## Ga2Pt2Ge (P4/mbm)
ML-DFT (r2SCAN) results
reflectance (633 nm): 65 %

## Ag2TiTe3(100) surface (C2/m), from the bulk band edges
ML-r2SCAN+rVV10 results
electron affinity: 4.4 eV

## CrIr2Si3 (Pmc21)
ML-DFT (r2SCAN) results
reflectance (550 nm): 42 %

## LiInNiF6 (P42nm)
ML-r2SCAN+U shifted to the HSE06 gap results
Abbe number: 71

## NiTi2Bi6 (P-3m1)
ML-r2SCAN+rVV10 results
magnetisation: 0.02 T

## HfSnTe4 (Cmc21)
ML-r2SCAN+rVV10 results
zero point energy: 20 meV/atom

## Hf2Ru3Ga (R-3m)
ML-DFT (r2SCAN) results
states at the Fermi level: 0.8 per eV per atom

## Zn3BeSe4 (P-43m), interstitial Se
ML-r2SCAN+rVV10 with HSE06 band edges results
remark: further charges may be stable
transition level below conduction band (+1/0): 2.5 eV

## NaLiThS3 (P21/m)
ML-DFT (r2SCAN) results
hole density of states mass: 5 m_e

## Cu2Au6Bi (C2/m)
ML-DFT (r2SCAN) results
volume: 18 Å³ per atom

## Ac3GaH9N3O6 (R-3m)
ML-r2SCAN+rVV10 shifted to the HSE06 gap results
efficiency of an ideal solar cell 0.5 μm thick by direct absorption: 0 %

## Ce2Zr2O7 (Fd-3m)
ML-r2SCAN+U shifted to the HSE06 gap results
direct absorption at 589 nm: 0 per μm

## Li3Ca2Am3Ag4O18 (P21)
ML-DFT (r2SCAN) results
volume: 12 Å³ per atom

## RbNd2CuS4 (Cmcm)
ML-hybrid DFT (HSE06) results
birefringence: 0.20

## LuCuCo (Cmcm)
ML-DFT (r2SCAN) results
mean field temperature: 854 K

## 1:2 ordered perovskite Ba3MgTa2O9
ML-r2SCAN shifted to the HSE06 gap results
refractive index at 589 nm (along c): 2.1

## ScMg4Rh5 (P4/mmm)
ML-DFT (r2SCAN) results
interband ε2 (3 eV): 9

## AgIn2AsS2 (I-4m2)
ML-DFT (r2SCAN) results
reflectance (633 nm): 26 %

## Zn3Zr2TiN6 (C2/m)
ML-DFT (r2SCAN) results
electron density of states mass: 2.3 m_e

## Y7Hf3As10 (R32), (11-20) surface
ML-DFT (r2SCAN) results
tensile surface stress averaged over directions: 1.0 N/m

## matlockite-type GdOCl
ML-r2SCAN+rVV10 results
elastic constant (C12): 62 GPa

## ZrBr2 (P21/m), missing Br atom (VBr)
ML-r2SCAN+rVV10 with HSE06 band edges results
remark: further charges may be stable
transition level below conduction band (+1/0): 0.6 eV

## YCu3 (Pm-3m)
ML-DFT (r2SCAN) results
absorption of a small sphere in water (700 to 1350 nm): 6.4 μm²/μm³

## SrLa2Zn (P4/mmm)
ML-DFT (r2SCAN) results
resistivity times mean free path along worst axis: 36 ×10⁻¹⁶ Ω m²